Estimates, from a fitted model

For each compound: ML-estimated energy of formation [eV/at.]; ML-estimated thermal conductivity [W/(m K)]; ML-estimated Debye temperature [kelvins]
La$_6$Sc$_2$TeO$_{14}$: -3.49 1.49 390
Hf5Cd3: -0.13 18.2 240
Ca$_2$MgF$_6$: -4.12 4.79 490
SmDyS$_2$: -2.29 22.8 260
CeAg8Te6: -0.39 0.311 150
Ca$_2$NiSn$_2$P$_4$Pt$_2$: -0.79 10.9 280
Eu$_5$Fe$_3$: 0.03 2.42 150
GaOF: -2.61 12.8 530
HfFe: -0.29 57 370
Cs$_7$EuW$_3$Br$_{21}$: -1.49 0.56 110
C$_3$ClF$_2$: -0.60 2.05 210
Ca4PI5: -1.75 1.00 180
cobalt digermanide (CoGe$_2$): -0.14 33.5 400
SmAgBr4: -1.61 0.428 140
HfZn$_{1.27}$Al$_{1.73}$: -0.45 43.5 400
Sn3Co7NaPO16: -1.73 2.78 450
IrNi: 0.02 79 390
Al$_2$SeO$_2$: -2.66 7.9 510
Zn(CO)$_2$ (#224): -0.86 4.27 360
SrLiAsO$_4$: -2.46 2.63 420
Ti$_{0.9}$Nb$_{0.1}$O$_{0.0018}$: -0.03 11.7 320
KCaN: -0.49 3.51 340
Cs$_2$LuAgCl$_6$: -2.18 0.52 170
Cd$_2$PbI$_6$: -0.65 0.439 110